Fd-3m LaMg2(110) on F-43m AlP(110) was studied in ML-r2SCAN+rVV10, where its shortest nearest-neighbour distance across the interface equals 2.61 angstrom.
Within ML-r2SCAN+rVV10, cubic SiGe(110)/trigonal SiO2(01-11) is found to have a shortest nearest-neighbour distance across the interface of 1.63 angstrom.
F-43m BN(100) on F-43m ZnTe(110) was studied in ML-r2SCAN+rVV10, where its shortest nearest-neighbour distance across the interface equals 1.98 angstrom.
cubic SrMg(100)/cubic KH(100) was studied in ML-r2SCAN+rVV10, where its shortest nearest-neighbour distance across the interface equals 1.93 angstrom.
Within ML-r2SCAN+rVV10, tetragonal TiAl(001)/cubic GeTe(100) is found to have a shortest nearest-neighbour distance across the interface of 2.57 angstrom.
Within ML-r2SCAN+rVV10, trigonal BaMg2Bi2(10-11)/cubic KH(100) is found to have a shortest nearest-neighbour distance across the interface of 1.95 angstrom.
cubic La2Sn2O7(100)/hexagonal WC(11-20) was studied in ML-r2SCAN+rVV10, where its shortest nearest-neighbour distance across the interface equals 1.90 angstrom.
I4mm BaSrTi2O6(110) [perovskite (100)] on F-43m SiGe(110) was studied in ML-r2SCAN+rVV10, where its shortest nearest-neighbour distance across the interface equals 1.69 angstrom.
Within ML-r2SCAN+rVV10, hexagonal WC(10-10)/orthorhombic CrB4(101) is found to have a shortest nearest-neighbour distance across the interface of 1.61 angstrom.
Within ML-r2SCAN+rVV10, Fm-3m GeTe(110) on R-3m SnSb2Te4(0001) is found to have a shortest nearest-neighbour distance across the interface of 3.42 angstrom.
Within ML-r2SCAN+rVV10, orthorhombic ZrGe2(010)/cubic Ti2C(110) is found to have a shortest nearest-neighbour distance across the interface of 2.39 angstrom.
cubic TlCl(110)/tetragonal V3S(101) was studied in ML-r2SCAN+rVV10, where its shortest nearest-neighbour distance across the interface equals 2.40 angstrom.
monoclinic Y2MoO6(010)/cubic C(100) was studied in ML-r2SCAN+rVV10, where its shortest nearest-neighbour distance across the interface equals 1.36 angstrom.
orthorhombic Cu3Al(100)/orthorhombic FeP2(001) was studied in ML-r2SCAN+rVV10, where its shortest nearest-neighbour distance across the interface equals 2.25 angstrom.
Within ML-r2SCAN+rVV10, tetragonal NbAs(001)/cubic MgAu(100), lattice match 3 is found to have a shortest nearest-neighbour distance across the interface of 2.68 angstrom.
C2/m Ni3Sn4(100) on Pnma MoO3(100) was studied in ML-r2SCAN+rVV10, where its shortest nearest-neighbour distance across the interface equals 1.83 angstrom.